Compound, Symmetry, Theory, Formation enthalpy [eV atom⁻¹]
LaAu2AlSi, "P4/nmm, no. 129", ML-DFT-r2SCAN, -0.8
Fe2HfSe4, "R-3m, no. 166", ML-r2SCAN+rVV10, -0.8
La2Au4AgZn3, "F-43m, no. 216", ML-DFT-r2SCAN, -0.5
Mg3Mn3Sn, "Cmcm, no. 63", ML-DFT-r2SCAN, 0.0